| Compound | Space group | Theory | LSPR quality factor −ε′/ε″ (λ = 633 nm) |
|---|---|---|---|
| rhombohedral Y$_{2}$CoZn$_{16}$ | R3m, no. 160 | ML-r2SCAN | 0.12 |
| ZnCuPd2Pt2 | Pm | ML-r2SCAN | 0.59 |